Machine-learning estimates, not calculations

We ran ML-estimated r2SCAN+rVV10 on Fm-3m ZrO2(111) on P-3m1 MgO2H2(0001) and found that its work of separation (WoS) is 0.5 J/m².